Al₇BiGa₈Sb₁₆ in I4̄2m / ML-HSE06 / volume 30.0 Å³ per atom
ordered Cd₀.₂₅Zn₀.₇₅Se in P4̄m2, N_Se defect, in the growth that favours it most / ML-r2SCAN+rVV10 with HSE06 band edges (remark: further charges may be stable) / formation energy with Fermi level at valence band top (charge 0) 3.07 eV